Surrogate-model predictions

When S on O's site next to interstitial Ni in monoclinic HfO2 (P21/c) is calculated with ML-HSE, the pairing energy (Fermi level at the host's own trapped hole's level, positive if bound) is -3.66 eV.